{"compound": "In0.5625Ga0.4375As0.875P0.125/ZnS heterojunction, pseudomorphic on GaAs(001)", "method": "ML-HSE06 + SOC", "remark": "this method failed a lab check", "hole barrier from the first layer into the second [eV]": 1.4}
{"compound": "S2Si", "space_group": "I-42d", "system": "(101) face, from the bulk band edges", "method": "ML-hybrid DFT (HSE06)", "ionization potential [eV]": 8.1}